Estimated by a model fitted to DFT

surrogate DFT-r2SCAN run on BAs (F-43m), H migration by the interstitial mechanism, zinc-blende, charge +1 finished: migration barrier = 0.68 eV